Estimated by a model fitted to DFT

## HfO2 in P21/c, Ti(i) with charge +3, monoclinic
ML-estimated HSE06 results
hopping barrier for long-range diffusion: 2.61 eV

## Al2O3 in R-3c, P(i)(+1), corundum
ML-estimated r2SCAN results
rate-limiting migration barrier: 1.92 eV

## InGaZnO4 in P2/m, Ca on the Zn sublattice next to Y on the Zn sublattice, an ordered alloy
ML-HSE06 results
pair binding energy (Ca_Zn(0) + Y_Zn(+1) → Ca_Zn–Y_Zn(+1)): 0.07 eV

## monoclinic ZrO2 in P21/c, Ta_Zr-Cu_i pair
ML-estimated HSE06 results
complex binding energy for total charge +2: -0.01 eV

## wurtzite GaN, complex of lithium substituting for gallium and lutetium on the gallium site
ML-predicted HSE06 results
binding energy associated with Li_Ga(0) + Lu_Ga(0) → Li_Ga–Lu_Ga(0): 0.29 eV

## 3C-SiC in F-43m, B on the Si site paired with Ru at a C site
surrogate HSE06 results
neutral complex dissociation energy: 3.6 eV

## zinc-blende ZnSe, vacancy of Se next to interstitial F
ML-HSE06 results
remark: shallow levels aren't counted
thermodynamic +1/-1 level above the valence band: 1.74 eV

## wurtzite AlN, complex of Fe replacing an Al atom and an extra, interstitial Li atom
surrogate HSE06 results
remark: shallow levels aren't counted
ε(0/-1) referenced to the valence band edge: 5.52 eV

## hafnon (HfSiO4), substitutional scandium on the hafnium sublattice next to silicon at a hafnium site
ML-HSE06 results
remark: shallow levels aren't counted
transition level above valence band (-1/-2): 5.42 eV

## diamond cubic Si, 1NN complex of a single Co interstitial with Co at an interstitial site
estimated HSE06 results
remark: shallow levels aren't counted
thermodynamic +2/+1 level above the valence band: 0.64 eV

## quartz-type GeO2, Se replacing an O atom beside P at a Ge site
ML-HSE06 results
neutral-state association energy: 0.05 eV

## rhombohedral LaAlO3, W(i), q = +1
ML-estimated r2SCAN results
migration enthalpy: 1.6 eV

## α-quartz SiO2, beryllium on the silicon site paired with hafnium replacing a silicon atom
ML-HSE06 results
remark: shallow levels aren't counted
transition level above valence band (-1/-2): 3.35 eV

## Ge, interstitial Ta with charge +2, diamond-cubic
ML-estimated HSE06 results
kinetic barrier to long-range diffusion: 1.7 eV

## TiO2 in I41/amd, Hf atom at an interstitial site [+2], anatase
ML-HSE06 results
migration energy: 1.69 eV

## diamond, B on C's site next to Pd on C's site
ML-HSE06 results
binding energy (positive if they attract) (Fermi level at mid-gap): 0.36 eV

## ceria (CeO2), strontium at a cerium site beside beryllium substituting for cerium
estimated HSE06 results
binding energy (positive if they attract) (Be_Ce(0) + Sr_Ce(-1) → Be_Ce–Sr_Ce(-1)): 1.26 eV